Output of a DFT surrogate for known or invented materials:

formula  symmetry  system  functional  result
Na2Li2LaB  No. 8  -  ML-r²SCAN+rVV10  heat of formation 0.0 eV per atom
IrWTe4  No. 31  (010) face  ML-r²SCAN  electron work function 4.7 eV
PdFe3Nb8O24  No. 1  -  ML-HSE  predicted band-gap energy 1.9 eV
ordered Al0.5In0.5OF  No. 8  -  ML-r²SCAN  heat of formation -2.9 eV per atom